# Surrogate-model predictions for materials that may not exist

| Formula | Functional | Work per unit area to rigidly separate the interface [J/m²] |
|---|---|---|
| ML GaSe/AuIn2(111) | ML-r2SCAN+rVV10 | 0.3 |
| ML SnS/1T-TaS2 | ML-r2SCAN+rVV10 | 0.4 |
| ML SnS2/Sn(100) | ML-r2SCAN+rVV10 | 0.4 |
| ML MoS2/Ti(10-11) | ML-r2SCAN+rVV10 | 3.9 |
| ML MoS2/TaN(110) | ML-r2SCAN+rVV10 | 1.7 |
| ML MoTe2/Ta2Se | ML-r2SCAN+rVV10 | 0.3 |
| ML ZrS2/VN(100) | ML-r2SCAN+rVV10 | 0.9 |
| ML PdSe2/Pt(111) | ML-r2SCAN+rVV10 | 1.8 |
| monolayer phosphorene on Pt(100) | ML-r2SCAN+rVV10 | 3.6 |
| ML MoSSe (Se side down)/Au(111) | ML-r2SCAN+rVV10 | 0.6 |
| ML SnS/TaN(100) | ML-r2SCAN+rVV10 | 2.6 |
| monolayer ZrSe2 on HfSiS | ML-r2SCAN+rVV10 | 0.3 |
| ML MoSe2/TiTe2 | ML-r2SCAN+rVV10 | 0.3 |
| monolayer WSSe (Se side down) on graphite | ML-r2SCAN+rVV10 | 0.3 |
| ML GaS/Zr(0001) | ML-r2SCAN+rVV10 | 5.7 |
| ML WSSe (S side down)/NbN(100) | ML-r2SCAN+rVV10 | 1.1 |
| ML GaTe/NbSe2 | ML-r2SCAN+rVV10 | 0.3 |
| monolayer Sb2Te3 on Os(0001) | ML-r2SCAN+rVV10 | 2.0 |
| ML phosphorene/HfSiS | ML-r2SCAN+rVV10 | 0.3 |
| ML GaTe/TaN(100) | ML-r2SCAN+rVV10 | 1.3 |
| ML WSe2/ZrSiS | ML-r2SCAN+rVV10 | 0.3 |
| ML ZrS2/Rh(111) | ML-r2SCAN+rVV10 | 1.9 |
| ML ZrS3/TaS2 | ML-r2SCAN+rVV10 | 0.3 |
| ML HfS2/Mg(0001) | ML-r2SCAN+rVV10 | 0.7 |